intermetallic Ga2Bi3 in Immm, No. 71 was studied in ML-r²SCAN, where its predicted band gap equals 0.00 eV.
Within ML-r2SCAN+rVV10, SrLaCuSe3 in Cmcm is found to have a predicted band gap of 1.47 eV.
intermetallic Ba3ScZn4 in P4/mmm, No. 123 was studied in ML-r²SCAN, where its predicted band gap equals 0.00 eV.
Li4GeS4 in Pnma, No. 62 was studied in ML-r²SCAN, where its predicted band gap equals 2.94 eV.
Within ML-r²SCAN, intermetallic Sc2Nb3Cu4 in P21/c, No. 14 is found to have a predicted band gap of 0.00 eV.
Within ML-r²SCAN, the titanium tantalum nitride Ti2TaN3 in P63/mmc, No. 194 is found to have a predicted band gap of 0.00 eV.
Within ML-r²SCAN, La2PtAg3 in Pmm2 is found to have a predicted band gap of 0.00 eV.
Ce2Sc6GeS12 in P2/m, No. 10 was studied in ML-r2SCAN+rVV10, where its predicted band gap equals 0.13 eV.
Within ML-r²SCAN, K4Ba4In4HfSn3O24 in I4mm is found to have a predicted band gap of 0.20 eV.
Within ML-r²SCAN, MnFeAu4 in I4/mcm is found to have a predicted band gap of 0.00 eV.
NbFeNiAs in P42/mmc was studied in ML-r2SCAN+rVV10, where its predicted band gap equals 0.00 eV.
TlNbO3 in Pm-3m was studied in ML-GGA-PBEsol, where its predicted band gap equals 0.24 eV.